Estimated by a model fitted to DFT

We ran surrogate HSE06 on vanadium in an interstitial position adjacent to a S dopant on an O site in baddeleyite-type hafnia (remark: shallow levels aren't counted) and found that its trap level Et − Ev (0/-) is 4.76 eV.

When a nitrogen interstitial beside a Sc_Ga substitution in wurtzite GaN [P63mc] is calculated with surrogate HSE06 (remark: shallow levels aren't counted), the +1/0 level, VBM-referenced is 1.69 eV.

We ran surrogate HSE06 on the P_S-S_W complex in bulk 2H-WS2 (remark: shallow levels aren't counted) and found that its ε(+1/0) − E_V is 0.09 eV.

When a C_i interstitial next to a cobalt interstitial in θ-Al2O3 is calculated with ML-estimated HSE06 (remark: shallow levels aren't counted), the transition level above valence band (+5/+4) is 0.04 eV.

When lanthanum substituting for zirconium next to manganese in place of one zirconium atom in monoclinic ZrO2 is calculated with surrogate HSE06 (remark: shallow levels aren't counted), the +3/+2 charge-state transition energy above the VBM is 0.07 eV.

We ran ML-predicted HSE06 on a vacancy on the Al sublattice and Cu at an interstitial site side by side in zinc-blende AlAs (remark: shallow levels aren't counted) and found that its (-1/-2) level measured from the valence band maximum is 0.93 eV.

We ran ML-predicted HSE06 on a complex of La on the Hf sublattice and substitutional Na on the Si site at nearest-neighbour separation in hafnon, HfSiO4 (remark: shallow levels aren't counted) and found that its transition level above valence band (+2/+1) is 0.12 eV.

We ran ML-estimated HSE06 on the nearest-neighbour pair of the Be_W substitutional defect and the Li interstitial in bulk 2H-WSe2 (remark: shallow levels aren't counted) and found that its transition level above valence band (0/-1) is 0.13 eV.

When Re replacing B next to the vanadium interstitial in BN [F-43m] is calculated with surrogate hybrid DFT (HSE06) (remark: shallow levels aren't counted), the transition level (+5/+4) above E_v is 0.24 eV.

We ran ML-HSE06 on Br occupying one O site paired with an extra Sn atom between lattice sites at nearest-neighbour distance in rutile SnO2 (remark: shallow levels aren't counted) and found that its transition level for +5/+3 relative to the VBM is 1.62 eV.

When Al at a site normally held by Si in the first coordination shell of Al on the C sublattice in 3C-SiC is calculated with surrogate HSE06 (remark: shallow levels aren't counted), the transition level above valence band (+2/+1) is 0.09 eV.

When an interstitial Cr atom as a nearest neighbour of Sc at a site normally held by Al in 2H-AlN is calculated with ML-estimated HSE06 (remark: shallow levels aren't counted), the transition level above valence band (+3/+2) is 0.46 eV.